Estimates for ideal, clean interfaces

## Cmcm HfGe2(010) on P213 RuGe(100)
estimated r²SCAN+rVV10 results
remark: this method failed a lab check: work of separation
work of separation: 3.07 J/m²

## Mn2Au(110) [I4/mmm]/Ir(111) [Fm-3m] junction
estimated r²SCAN+rVV10 results
work of separation: 4.43 J/m²

## Fd-3m LuRh2(110) on I-4 Cu2ZnSnS4(001)
estimated r²SCAN+rVV10 results
remark: this method failed a lab check: work of separation
work of separation: 2.56 J/m²

## YSi2(11-20) [P6/mmm]/YSF(0001) [P63/mmc] junction
estimated r²SCAN+rVV10 results
remark: this method failed a lab check: work of separation
work of separation: 0.9 J/m²

## AlInN2(100) [Pmc21] [wurtzite (11-20)]/AgCl(110) [Fm-3m] junction
estimated r²SCAN+rVV10 results
work of separation: 1.36 J/m²

## Na(100) [Im-3m]/SmSF(001) [P4/nmm] junction
estimated r²SCAN+rVV10 results
remark: this method failed a lab check: work of separation
work of separation: 0.77 J/m²

## TaNi2(110) [I4/mmm]/CdP2(100) [Pna21] junction
estimated r²SCAN+rVV10 results
remark: this method failed a lab check: work of separation
work of separation: 2.01 J/m²

## Al(001) in contact with KCl(001) (rock salt structure)
estimated r²SCAN+rVV10 results
remark: this method failed a lab check: a work of adhesion's change between two substrates
work of separation: 0.27 J/m²

## Ta(111) [Im-3m]/WSi2(110) [I4/mmm] junction
estimated r²SCAN+rVV10 results
work of separation: 4.9 J/m²

## PtCoO2(01-12) [R-3m]/Pt2Si(112) [I4/mmm] junction
estimated r²SCAN+rVV10 results
work of separation: 2.03 J/m²

## SrTl(110) [Pm-3m]/FeSe2(010) [Pnnm] junction
estimated r²SCAN+rVV10 results
remark: this method failed a lab check: work of separation
work of separation: 1.34 J/m²

## Pm-3m SrTl(100) on Fm-3m ScSb(100)
estimated r²SCAN+rVV10 results
work of separation: 1.22 J/m²

## ZrSiS(001) [P4/nmm]/LaH2(111) [Fm-3m] junction
estimated r²SCAN+rVV10 results
work of separation: 1.42 J/m²

## NdZn(100) [Pm-3m]/SrGa4(103) [I4/mmm] junction
estimated r²SCAN+rVV10 results
work of separation: 1.92 J/m²

## Au(100) [Fm-3m]/HfIr3(100) [Pm-3m] junction
estimated r²SCAN+rVV10 results
work of separation: 4.15 J/m²

## Cd(0001) on Si-ended V3Si(111) (A15 structure)
estimated r²SCAN+rVV10 results
remark: this method has passed no lab check, and failed one on pairs that react
work of separation: 1.79 J/m²